Machine-learning estimates, not calculations

According to estimated r2SCAN+rVV10, cubic YIr2(110) deposited on cubic Co2MnSi(211) has a work of separation of 3.93 J/m².